ML-r²SCAN gives Li<sub>4</sub>Al<sub>3</sub>Si<sub>3</sub>O<sub>12</sub>Br (space group No. 218) an electron density of states mass of 0.49 m_e. ML-r2SCAN+rVV10 gives C<sub>13</sub>H<sub>10</sub>BrSc<sub>3</sub>O<sub>3</sub> (space group No. 2) an electron density of states mass of 7.4 m_e. ML-r²SCAN gives Dy4B6O15 (space group C2/c) an electron density of states mass of 3.2 m_e. ML-r2SCAN+rVV10 gives SnN<sub>2</sub>Se<sub>2</sub> (space group No. 12) an electron density of states mass of 1.04 m_e. ML-r2SCAN+rVV10 predicts that Cu<sub>3</sub>InTiO<sub>4</sub> (space group No. 215) has an electron density of states mass of 1.38 m_e. ML-r2SCAN+U predicts that K<sub>3</sub>Mn<sub>2</sub>Cl<sub>7</sub> (space group No. 139) has an electron density of states mass of 3.1 m_e. ML-r²SCAN gives ScBe<sub>2</sub>RhC<sub>2</sub>F<sub>2</sub> (space group No. 146) an electron density of states mass of 2.16 m_e. ML-r²SCAN gives FrRb<sub>2</sub>AlF<sub>6</sub> (space group No. 12) an electron density of states mass of 0.48 m_e. ML-r2SCAN+rVV10 gives RbKVTe<sub>2</sub>S (space group No. 12) an electron density of states mass of 2.8 m_e. ML-r²SCAN predicts that LiPrCr2O8 (space group P-1) has an electron density of states mass of 8.0 m_e. ML-r2SCAN+U gives Sr2WPoO6 (space group P21/c) an electron density of states mass of 1.55 m_e. ML-r2SCAN+rVV10 gives TeSbOF<sub>9</sub> (space group No. 14) an electron density of states mass of 1.09 m_e. ML-r2SCAN+rVV10 predicts that C14I10BrN3Pt (space group C2/c) has an electron density of states mass of 3.0 m_e. ML-r2SCAN+U+rVV10 gives Rb<sub>3</sub>MnCl<sub>7</sub> (space group No. 127) an electron density of states mass of 5.5 m_e. ML-r²SCAN gives Zr2Pa2CrMoO12 (space group P-31c) an electron density of states mass of 8.6 m_e. ML-r²SCAN predicts that MgCdSe<sub>2</sub> (space group No. 115) has an electron density of states mass of 0.167 m_e. ML-r2SCAN+rVV10 gives Sr<sub>2</sub>Cl<sub>3</sub>Br (space group No. 12) an electron density of states mass of 0.51 m_e. ML-r2SCAN+rVV10 gives Sr<sub>2</sub>NpSe<sub>2</sub>Te<sub>2</sub> (space group No. 139) an electron density of states mass of 6.1 m_e. ML-r2SCAN+rVV10 predicts that NaErSe2 (space group R-3m) has an electron density of states mass of 1.31 m_e. ML-r²SCAN gives ErNdMoO<sub>6</sub> (space group No. 102) an electron density of states mass of 4.3 m_e. ML-r2SCAN+rVV10 gives Ba<sub>2</sub>LaInSe<sub>5</sub> (space group No. 160) an electron density of states mass of 0.249 m_e. ML-r2SCAN+U predicts that Sc2FeHfO6 (space group P21/c) has an electron density of states mass of 6.2 m_e. ML-r²SCAN gives HGaO2 (space group Pna21) an electron density of states mass of 0.37 m_e. ML-r²SCAN gives RbBa<sub>2</sub>Nb<sub>3</sub>O<sub>10</sub> (space group No. 123) an electron density of states mass of 0.93 m_e. ML-r2SCAN+rVV10 gives La3Gd6Te4Br8Cl3 (space group Pnma) an electron density of states mass of 5.1 m_e. ML-r²SCAN predicts that Zr<sub>6</sub>TiCd<sub>10</sub>Pb<sub>3</sub>O<sub>30</sub> (space group No. 45) has an electron density of states mass of 0.36 m_e. ML-r²SCAN gives Sr<sub>2</sub>Cu<sub>2</sub>ThS<sub>5</sub> (space group No. 12) an electron density of states mass of 0.72 m_e. ML-r²SCAN predicts that Tl3Mn2F7 (space group I4/mmm) has an electron density of states mass of 0.83 m_e. ML-r2SCAN+rVV10 gives AgInGeTe<sub>4</sub> (space group No. 1) an electron density of states mass of 0.87 m_e. ML-r2SCAN+rVV10 gives GeP2O6F2 (space group P-3m1) an electron density of states mass of 0.69 m_e. ML-r²SCAN predicts that K<sub>5</sub>TlF<sub>8</sub> (space group No. 82) has an electron density of states mass of 1.00 m_e. ML-r²SCAN predicts that potassium hexafluoropalladate(IV) (space group No. 225) has an electron density of states mass of 5.2 m_e.